Pmn2_1 Ag3PS4(100)/Fd-3m ZnGa2O4(111) interface, lattice match 2 / ML-r2SCAN+rVV10 (remark: this method failed a lab check) / work per unit area to separate the interface into two free surfaces: 1.42 J/m2
Pm-3m LaSn3(110)/I-42d ZnSnAs2(110) interface / ML-r2SCAN+rVV10 (remark: this method failed a lab check) / work per unit area to separate the interface into two free surfaces: 1.16 J/m2
F-43m ScPdSb(110)/Fm-3m PbF2(111) interface / ML-r2SCAN+rVV10 (remark: this method failed a lab check) / work per unit area to separate the interface into two free surfaces: 1.15 J/m2
P-3m1 La2O3(0001) on P63/mmc SrAgP(10-10) / ML-r2SCAN+rVV10 (remark: this method failed a lab check) / work per unit area to separate the interface into two free surfaces: 0.62 J/m2
Fm-3m MgSe(100)/Fm-3m KI(110) interface / ML-r2SCAN+rVV10 (remark: this method failed a lab check) / work per unit area to separate the interface into two free surfaces: 0.28 J/m2
P-3m1 HfS2(0001)/Fm-3m BaF2(111) interface / ML-r2SCAN+rVV10 (remark: this method failed a lab check) / work per unit area to separate the interface into two free surfaces: 0.26 J/m2
I4/mcm RbN3(101)/Fm-3m TaN(100) interface / ML-r2SCAN+rVV10 (remark: this method failed a lab check) / work per unit area to separate the interface into two free surfaces: 0.78 J/m2
Pca2_1 CoAsS(010)/I-42d MgGeP2(001) interface / ML-r2SCAN+rVV10 (remark: this method failed a lab check) / work per unit area to separate the interface into two free surfaces: 1.39 J/m2